* K3Ra2AmO6(11-2) slab in C2/m, monoclinic: ML-r2SCAN valence band maximum below the vacuum level 2.69 eV